Q: What does ML-r2SCAN give for VNi4Pt in F-43m?
A: The unscreened plasma frequency is 3.20 eV.

Task: estimate the ML-r2SCAN+rVV10 result for a dilute Zr dopant in rhombohedral Bi in R-3m, #166.
Answer: ΔH_sol (elemental solute reference) 0.82 eV